About these data: all values are estimated by a machine-learned model of the named method and are neither calculated nor measured. Some random noise has been added.

Method: estimated HSE06; property: trapping energy (energy released when the neutral cluster binds one more neutral interstitial); structure: the vacancy-centred N2V cluster in germanium after capturing the Ni_i defect; value: 2.2 eV.
Estimated neutral complex binding energy for interstitial Pd adjacent to the Ta interstitial in ZnS (F-43m) (estimated HSE06): about 1.9 eV.
Property: segregation energy (dopant energy at the best interface site minus that inside the semiconductor); system: interstitial H at an interface site in the Nb3Au2/SiGe(110) stack (remark: an idealized interface); estimated r2SCAN value: -1.12 eV.
Using estimated HSE06, we find that the association energy (energy released on pairing, with all species neutral) for the nearest-neighbour pair of Y on a host lattice site and the Zr-on-Ge substitution in Ge (Fd-3m) is 2.3 eV.
At the estimated HSE06 level, the neutral binding energy (referenced to the two isolated neutral defects, positive if pairing is favoured) for the O interstitial and the Zr_i defect on neighbouring sites in 4H-SiC is 2.9 eV.
At the estimated r2SCAN level, the interface segregation energy (referenced to the dopant inside the semiconductor, negative if the best interface site attracts it) for Cl at an interstitial site at the boundary between Si(110) and a film of HfRh3 (remark: an idealized interface) is -3.54 eV.
The estimated r2SCAN+rVV10 functional places the interfacial work of separation (both surfaces relaxed, impurity retained by the one that binds it more strongly) for an overlayer of Zn(0001) on Ta2C(01-12) (anti-CdI2 structure) with 9.9 Mg atoms per square nanometre at the buried interface (remark: this method has passed no lab check, and failed one on pairs that react) at about 2.0 J/m².
The table lists the estimated r2SCAN segregation energy per atom (most stable interface position minus a position inside the semiconductor) for a substitutional N atom at the Cu (fcc)/Si(001) interface (remark: an idealized interface) as -1.96 eV.
Based on estimated r2SCAN, the segregation energy (minimum dopant energy over interface sites minus its energy within the semiconductor) for the W interstitial in the interfacial region of Li/Si(111) (remark: an idealized interface) is estimated at -0.3 eV.
Density functional theory with estimated r2SCAN+rVV10 puts the relaxed interfacial work of separation for Cu(111) in contact with MoO3(100) (molybdite structure) across an interface containing 8.1e14 Cl atoms per square centimetre (remark: this method failed a lab check: a work of adhesion's change between two substrates) at 0.33 J/m2.
For a system consisting of substitutional Ag on the Ga site in the first coordination shell of an interstitial Cu atom in wurtzite GaN (remark: all defects neutral), the estimated HSE06 defect-pair binding energy is 4.0 eV.
As for substitutional C on the Ge site at the junction of Ag and Ge(001) (remark: an idealized interface), the bulk-to-interface transfer energy (dopant energy at the best interface site minus that in the semiconductor) with estimated r2SCAN comes out at 0.5 eV.
For the Ta-on-Ca substitution immediately neighbouring a single F vacancy in CaF2 (Fm-3m), we find the estimated HSE06 pairing energy (isolated neutral defects minus neutral pair, positive if bound) to be -0.8 eV.
For one B atom in an interstitial position at the interface of SiGe(001) with an overlayer of amorphous Dy0.9Si0.1O1.55 (remark: an idealized interface; a learned potential made the glass), estimated r2SCAN gives the dopant segregation energy (best interface site relative to the semiconductor interior, negative if the interface is preferred) as -7.6 eV.
Estimated HSE06 | a pair of adjacent defects in CdTe (F-43m) comprising the Nb_Cd substitutional defect and one Al atom in an interstitial position (remark: all defects neutral) | binding energy | 1.33 eV
Method: estimated HSE06; property: trap binding energy (last interstitial only, all species neutral, positive if trapped); structure: the complex formed when interstitial O joins a vacant site bordered by two Se in substitutional positions in Si; value: about 2.5 eV.
